## MgTi₃Ru₄Rh₄ (R3̄m)
ML-r2SCAN meta-GGA results
bulk elastic modulus: 226 GPa

## AmGeF7 (P21)
ML-r2SCAN meta-GGA results
m_h*: 39 m0

## amorphous B0.7Hf0.3O1.65 on 4H-SiC
ML-r2SCAN with hybrid band edges results
remark: a learned potential made the glass; this method failed a lab check
electron barrier height: 2.1 eV

## NaAl(VO4)(OH) (P-1), at 300 K
ML-r2SCAN meta-GGA results
isotopically pure lattice thermal conductivity: 5 W/(m K)

## C₈H₉F₈N₄NiSb (P4/nmm)
ML-r2SCAN+rVV10 results
formation energy per atom: -0.9 eV per atom

## melt-quenched amorphous Si-Al-O-N (cation ratio Si:Al = 61:39, N/(N+O) = 0.11)
ML-r2SCAN+rVV10 results
remark: a learned potential made the glass
formation energy per atom (E_form): -2.8 eV per atom

## Li₄TaNb₃O₁₂ (R3), Mg incorporated on the Li sublattice (MgLi), optimal growth conditions for forming the defect
ML-r2SCAN with HSE06 band edges results
remark: further charges may be stable
formation energy with the Fermi level at midgap: -1.4 eV

## Ti₄FeInGa₂ (P4/mmm), (101) slab
ML-r2SCAN meta-GGA results
surface energy per unit area: 1.7 J m⁻²

## BiMg₂VO₆ (P1̄), neutral O vacancy (Vac_O), O-rich limit
ML-r2SCAN meta-GGA results
energy of formation: 4.3 eV

## LaCe2YZn2Cu2 (R-3m)
ML-r2SCAN meta-GGA results
bulk elastic modulus: 56 GPa

## β-Al0.75Ga1.25O3/β-Al1.5In0.5O3 on β-Al0.5In0.5GaO3(001)
an ML model of a dielectric-dependent hybrid + spin-orbit coupling results
remark: this method failed a lab check
valence band offset of β-Al₀.₇₅Ga₁.₂₅O₃ with respect to β-Al₁.₅In₀.₅O₃: 0.3 eV

## P2₁/m Ta₂Se₃ (101̄)/Fm3̄m SrO (100) contact
ML-r2SCAN+rVV10 with HSE06 band edges results
remark: this method failed a lab check
n-SBH: 3.7 eV

## ZrNb₂Al₂ (P4/mbm)
ML-r2SCAN meta-GGA results
modulus of rigidity (G): 95 GPa

## melt-quenched amorphous Si-Zr-O-N (cation ratio Si:Zr = 63:37, N/(N+O) = 0.11)
ML-r2SCAN+rVV10 results
remark: a learned potential made the glass
formation energy per atom (E_form): -2.9 eV per atom

## Ta₂Se contact to 1L-Bi₂Te₃
ML-r2SCAN+rVV10 results
unrelaxed separation energy per unit area: 0.3 J m⁻²

## amorphous Si50Y26Fe24 oxynitride with 77% N
ML-r2SCAN with HSE06's shift results
remark: a learned potential made the glass; this method failed a lab check
predicted optical band gap (Tauc): 3.4 eV